formula & symmetry & case & method & energy to exchange two nearby atoms [eV] \\
\hline
NbRuAs & F-43m & Nb and Ru on each other's sites, charge: 0 & ML-DFT-r2SCAN & 1.85 \\